{"formula": "LaBiO2Se", "sg": "Cmcm", "xc": "ML-r²SCAN", "predicted bandgap [eV]": 2.48}